ML-r²SCAN predicts that the (010) facet of NiBO2 (space group Pna2_1, #33) (from the bulk band edges) has an ionisation energy of 5.22 eV.